| formula | space group | method | remark | predicted band gap [eV] |
|---|---|---|---|---|
| LiGaS2 | P321 | ML-DD-RSH-CAM with spin-orbit coupling | - | 4.65 |
| triclinic Cs₂Ga₂O(AsO₄)₂ | P1̄ | ML-DD-r2SCANH with spin-orbit coupling | - | 7.62 |
| triclinic C₆H₈Na₂O₁₁S₂ | P1̄ | ML-HSE06 | - | 4.22 |
| monoclinic BaAs₂S₄ | P2₁/c | ML-HSE06 | - | 2.40 |
| rhombohedral Na₂Zr(IO₃)₆ | R3̄ | ML-HSE06 | - | 4.78 |
| orthorhombic MgAl₂SnAs₄ | Fdd2 | ML-G0W0 with spin-orbit coupling | - | 1.90 |
| monoclinic CsRb₂ThBr₈ | P2/m | ML-HSE06 | - | 2.75 |
| monoclinic Tm₂CuGa₄O₁₀ | P2₁/c | ML-HSE06 | 4f levels left out | 3.76 |